None of the values below was calculated or measured; each is a machine-learned estimate of what the named method would yield. Some random noise has been added.

[ML-predicted HSE06] The total binding energy (neutral cluster relative to all its separate neutral parts, positive if bound) for a vacancy decorated with two C and one As on adjacent substitutional sites in germanium is about 1.9 eV.
In the ML-predicted HSE06 description of an extra W atom between lattice sites paired with the Co interstitial at nearest-neighbour distance in SiGe, ordered as zinc blende (the real alloy is random), the neutral binding energy (referenced to the two isolated neutral defects, positive if pairing is favoured) is 1.09 eV.
In the ML-predicted HSE06 description of the nearest-neighbour configuration of the P-on-Si substitution and the Sc interstitial in SiGe, the association energy (energy released on pairing, with all species neutral) is 0.49 eV.
The ML-predicted HSE06 functional places the interstitial binding energy (relative to the existing neutral cluster and a distant neutral interstitial, positive if bound) for the defect in silicon made by adding an extra Au atom between lattice sites to a vacancy whose nearest neighbours include two Bi at 3.6 eV.
Note on one Cd atom in place of a host Si atom and a single N atom replacing Si in adjacent positions in the Si (Fd-3m) lattice: neutral complex binding energy with ML-predicted HSE06 is about 2.2 eV.
ML-predicted HSE06 predicts the trapping energy (energy released when the neutral cluster binds one more neutral interstitial) for the complex formed when a single Mn interstitial joins a vacant site bordered by three Te in substitutional positions in Si to be 1.2 eV.
The ML-predicted HSE06 functional places the binding energy (separated minus paired, all defects neutral) for the Ta interstitial in the first coordination shell of the Ca-on-Ge substitution in Ge (Fd-3m) at about 1.53 eV.
When the vacancy-dopant cluster Te4V in silicon after capturing Na at an interstitial site is treated with ML-predicted HSE06, the incremental binding energy (separate cluster and interstitial minus the combined complex, all neutral) is 0.83 eV.
For a monovacancy with two N and two S substituted in its first shell in Si, the total binding energy (neutral cluster relative to all its separate neutral parts, positive if bound) at the ML-predicted HSE06 level of theory is 11.0 eV.
As for the defect in germanium made by adding an interstitial Cu atom to a vacancy with four S on neighbouring lattice sites, the incremental binding energy (separate cluster and interstitial minus the combined complex, all neutral) with ML-predicted HSE06 comes out at 1.08 eV.
Our ML-predicted HSE06 estimate of the interstitial trapping energy (energy before capture minus energy after, neutral charge states throughout) for one vanadium atom in an interstitial position bound to a vacant site bordered by three S in substitutional positions in Ge is about 2.8 eV.
The ML-predicted HSE06 prediction for the defect-pair binding energy of SiGe, ordered as zinc blende (the real alloy is random) with Au occupying one Si site sitting right next to the Be-on-Si substitution (remark: all defects neutral) is about 0.4 eV.
The trapping energy (energy released when the neutral cluster binds one more neutral interstitial) for the defect in germanium made by adding an interstitial F atom to a vacancy with four S on neighbouring lattice sites, according to ML-predicted HSE06, is about 1.5 eV.
